# Values estimated by a neural network for real and hypothetical materials

formula	symmetry	case	method	remark	(0/−) acceptor level above the valence band [eV]
BaSr2GaO4F	I4/mcm	substitutional vanadium impurity at the gallium site	ML-DD-RSH-CAM	further charges may be stable	6.0
AgBSe2	I-42d	point defect N_{Se}	ML-HSE06	further charges may be stable	0.1
CdAl2Se4	I-4	Se on Cd's site	ML-r2SCAN with HSE06 band edges	further charges may be stable	2.0
PdGaF7	P2_1/c	point defect V_{Ga}	ML-HSE06	further charges may be stable	1.6
ZnO (zinc oxide)	P6_3mc	point defect Zn_{O}	ML-r2SCAN with HSE06 band edges	further charges may be stable	2.8
CaGeN2	Pna2_1	point defect In_{Ca}	ML-r2SCAN with HSE06 band edges	further charges may be stable	3.1
BiB3O6 (bismuth triborate)	C2	point defect B_{O}	ML-HSE06	further charges may be stable	3.5
ZnTiO3 (zinc metatitanate)	R-3	point defect Li_{Zn}	ML-r2SCAN with HSE06 band edges	further charges may be stable	0.6